Rough figures, taken from calculations and perturbed at random.

Approximate DFT-r2SCAN puts the unrelaxed work of separation for the interface between Ir₃V and HfO₂ (remark: a learned potential made the glass) at about 2.88 J/m2.
For N vacancy in BN (F-43m) (remark: v_N(-3) can rearrange into a lower defect; v_N(-3) has rearranged away from the named sites; v_N can rearrange into a lower defect; at or just beyond a band edge in HSE06), the E(-/3-) - E_VBM expected from approximate PBE0 is about 6.62 eV.
Based on approximate DFT-r2SCAN, the migration energy (Em) for three-dimensional transport for V_{Ge}-mediated P_{Ge} diffusion in diamond-cubic Ge (-2 charge state, unpaired electrons: 1) (remark: At the lowest form or the saddle a carrier is only weakly bound, and spreads over much of the supercell) is estimated at 1.30 eV.
This section concerns a SiTe₂(011̄1) contact to cubic SrZrO₃(100) (remark: this method failed a lab check: a barrier's change between two metals on one substrate), whose p-SBH in approximate r2SCAN+rVV10 with HSE06 band edges is about 1.48 eV.
Applied to P63mc CdSe(0001)A on R-3m TlSbTe2(0001), approximate r2SCAN+rVV10 with HSE06 band edges gives the valence band offset (CdSe relative to TlSbTe₂) as about -1.8 eV.
For the Si₀.₅Ge₀.₅/Si(001) heterojunction with Be on an interfacial Ge or Si site (incorporated dose: 1.69x10^14 at/cm2) (remark: the alloy is an ordered stand-in), the energy at the Ge site in the second atomic layer of Si₀.₅Ge₀.₅ relative to the main interface site expected from approximate DFT-r2SCAN is about 0.10 eV.
The entry for single-layer MoS₂ contacted by IrO₂(110) records the approximate r2SCAN+rVV10 unrelaxed work of separation W_sep as 0.68 J/m2.
With exchange and correlation described by approximate r2SCAN+rVV10, the work per unit area to separate the interface into two free surfaces for TaO₂(110)/SrY₂O₄(100) (remark: this method failed a lab check: work of separation) is about 1.64 J/m2.
This section concerns the Si₀.₅Ge₀.₅-on-Si(001) heterojunction (remark: the alloy is an ordered stand-in), whose conduction band offset (Si₀.₅Ge₀.₅ relative to Si) in approximate DFT-HSE06 is 0.09 eV.
Approximate DFT-r2SCAN solute segregation energy ΔE_seg referenced to a bulk-like site in Ge for O as an interstitial at the interface of Ge on Si(111) (1.95×10¹⁴ per cm²): -1.42 eV.
With approximate DFT-HSE06, the binding energy (C_{N}⁰ + O_{N}⁺ ⇌ (C_{N}–O_{N})⁺, positive = bound) for the C_{N}-O_{N} associate in w-AlN is about -0.24 eV.
Entry for the Sn_{Hf}-V_{Hf} associate in m-HfO₂ (remark: the host may rearrange around Sn_Hf–v_Hf(-2); Sn_Hf–v_Hf can rearrange into a lower defect; the host may rearrange around v_Hf(-2)): approximate PBE0 binding energy (Sn_{Hf}⁰ + V_{Hf}²⁻ ⇌ (Sn_{Hf}–V_{Hf})²⁻, positive = bound) = 0.40 eV.
